Please note that all values here are machine-learned estimates of the indicated method's results, not actual calculations or measurements. Some random noise has been added.

The ML-estimated DFT-r2SCAN result for the segregation energy (energy change on moving the dopant from inside the semiconductor to its most stable interface site) of the chlorine interstitial sitting between the Ga film and the Si (100) surface (remark: an idealized interface) is -4.1 eV.
For the tungsten interstitial at the interface of Si (110) with an overlayer of Ti3Pd5 (remark: an idealized interface), the ML-estimated DFT-r2SCAN segregation energy (minimum dopant energy over interface sites minus its energy within the semiconductor) is -1.5 eV.
The ML-estimated DFT-r2SCAN interfacial segregation energy (energy at the preferred interface site, taking the semiconductor interior as zero) for CaGe on Ge (100) with phosphorus on the Ge sublattice at the interface (remark: an idealized interface) is -1.7 eV.
The predicted dopant segregation energy (best interface site relative to the semiconductor interior, negative if the interface is preferred) for antimony at a site normally held by Ge at the boundary between Ge (110) and a film of Zr5Si3 (remark: an idealized interface), using ML-estimated DFT-r2SCAN, is -1.0 eV.
